Machine-learning estimates, not calculations

Calculations on P6/mmm LaCu2(0001) on P63/mmc Zr(10-10) with ML-predicted r2SCAN+rVV10 yield a work per unit area to separate the interface into two free surfaces of 3.32 J/m^2.